* CaCuO₂ in P4/mmm, (110) facet: ML-r2SCAN+U+rVV10 ionization energy 5.13 eV
* Li₄RuSbO₆ in C2: ML-r²SCAN effective mass of electrons 15.3 m_0
* ZnAl4P4S in P3m1, F on S's site, in the growth that favours it most: ML-r2SCAN+rVV10 with HSE06 band edges (remark: further charges may be stable) defect formation energy with E_F halfway between the VBM and CBM 1.32 eV
* amorphous SiO₂–HfO₂ dielectric stack incorporating a layer of Tm–Ac–O with cation fractions of 75% Tm and 25% Ac: ML-r²SCAN (remark: a learned potential made the glass; this method failed a lab check; the HfO2 is largely crystalline) ΔV_th -0.345 V
* Fm-3m Ar(100) on Ia-3 Y2O3(110): ML-r2SCAN+rVV10 with HSE06 band edges valence-band edge of Ar above that of Y₂O₃ -5.17 eV
* interface of SrTiO₃ with Ba₀.₅Sr₀.₅Zr₀.₅Ge₀.₅O₃, coherently strained to (001)-oriented YScO₃: an ML model of a dielectric-dependent hybrid with spin–orbit coupling (remark: this method failed a lab check) conduction-band edge of Ba₀.₅Sr₀.₅Zr₀.₅Ge₀.₅O₃ above that of SrTiO₃ 2.39 eV
* Pd₈Sn in I4/mmm: ML-r²SCAN heat of formation -0.23 eV atom⁻¹
* Nb, single palladium impurity atom: ML-r²SCAN E_sol relative to the pure solute element -0.89 eV
* cubic InAs(110)/cubic Si(111), coincidence cell 2: ML-r2SCAN+rVV10 with HSE06 band edges valence-band edge of InAs above that of Si -0.18 eV
* Al₀.₇Ca₀.₃O₁.₃₅/AlGaAs₂ stack: ML-r2SCAN with hybrid band edges (remark: a learned potential made the glass; this method failed a lab check) conduction-band edge of Al₀.₇Ca₀.₃O₁.₃₅ above that of AlGaAs₂ 1.41 eV
* YPd₂Pt in R3̄m: ML-r²SCAN plasma frequency 3.57 eV
* amorphous 41.8Nb₂O₅–39.7GeO₂–18.4HfO₂ (mol%): ML-r2SCAN+rVV10 (remark: a learned potential made the glass) Young's modulus E 68 GPa
* amorphous 26.6Al₂O₃–40.5SiO₂–32.9MgO (mol%): an ML model of a learned potential density 2.66 g/cm³
* IrNF in R3m: ML-r2SCAN+rVV10, from the Fermi surface mean plasma frequency 3.10 eV
* ZrMn₄Al₂O₁₁ in P1̄: ML-r2SCAN+U effective mass of electrons 3.0 m_0
* PbZrO3/CaZrO3 on Sr0.5Pb0.5ZrO3(001): an ML model of a dielectric-dependent hybrid with spin–orbit coupling (remark: this method failed a lab check) conduction-band edge of CaZrO₃ above that of PbZrO₃ 1.40 eV